Mg1 S3 Sr2 (No. 164) was studied in ML-DFT (r2SCAN), where its distance to the next conduction band equals 1.2 eV. Ag1 Ca1 Se3 Y1 (No. 11) was studied in ML-r2SCAN+rVV10, where its distance to the next conduction band equals 0.5 eV. Within ML-r2SCAN+rVV10, H8 O4 Pb1 Se12 (No. 15) is found to have a distance to the next conduction band of 0.0 eV. Within ML-DFT (r2SCAN), F2 Li2 O5 Pa2 (No. 143) is found to have a distance to the next conduction band of 0.1 eV. Within ML-r2SCAN+rVV10, CaSb2O4 (C2/m) is found to have a distance to the next conduction band of 0.5 eV. Within ML-r2SCAN+rVV10, ZnP₂H₁₄C₁₂O₄ (No. 9) is found to have a distance to the next conduction band of 0.0 eV. Br2 Cl2 Ga2 K1 (No. 2) was studied in ML-r2SCAN+rVV10, where its distance to the next conduction band equals 0.7 eV. Within ML-r2SCAN+rVV10, Ru7H14CdN2O11P2 (P-1) is found to have a distance to the next conduction band of 0.1 eV. Br1 F2 Na1 Sn1 (No. 11) was studied in ML-DFT (r2SCAN), where its distance to the next conduction band equals 0.3 eV. Within ML-r2SCAN+rVV10, LiTlThCl6 (P-31c) is found to have a distance to the next conduction band of 0.0 eV. C₄H₈N₁₂O₆ (No. 14) was studied in ML-r2SCAN+rVV10, where its distance to the next conduction band equals 0.0 eV. Within ML-r2SCAN+rVV10, Ce1 Cs2 Np1 Se6 (No. 166) is found to have a distance to the next conduction band of 0.0 eV. CsHBr2 (C2/c) was studied in ML-r2SCAN+rVV10, where its distance to the next conduction band equals 0.6 eV. Br3 Cs2 Tl1 (No. 71) was studied in ML-r2SCAN+rVV10, where its distance to the next conduction band equals 0.6 eV. Ba1 In2 O4 (No. 62) was studied in ML-r2SCAN+rVV10, where its distance to the next conduction band equals 1.4 eV. Within ML-DFT (r2SCAN), H1 O2 Sc1 (No. 62) is found to have a distance to the next conduction band of 0.0 eV.